Properties predicted by machine learning for materials that may not exist:

compound, symmetry, case, theory, remark, result
P63/mcm Ti5Si3(10-10) on C2/c Y2SiO5(20-1), -, -, ML-r2SCAN+rVV10, this method failed a lab check, work of separation 1.91 J/m²
monoclinic Ti4ZnFe3As8Pd5, Cm, -, ML-DFT-r2SCAN, -, phonon-limited resistivity at 300 K 119 μΩ cm
rhombohedral Sb (antimony), R-3m, dilute Cr dopant, ML-r2SCAN+rVV10, -, heat of solution from its element 1.01 eV
triclinic Ga4Cu3Ag6P3Se22, P-1, -, ML-DFT-HSE06, -, electronic permittivity 7.21
rock salt-structured NaF(001)–CoAl(110) interface, -, -, ML-r2SCAN+rVV10 with HSE06 band edges, -, electron barrier 3.76 eV
crystalline VN–SiO2 interface, -, -, ML-DFT-r2SCAN, a learned potential made the glass; this method failed a lab check, effective work function 3.96 eV
triclinic Ca9Y2Hf5O22, P-1, -, ML-DFT-r2SCAN, -, estimated band gap 4.87 eV
Al0.5Si0.5O1.27N0.32/InSb interface, -, -, ML-r2SCAN with hybrid band edges, a learned potential made the glass; this method failed a lab check, electron barrier 3.98 eV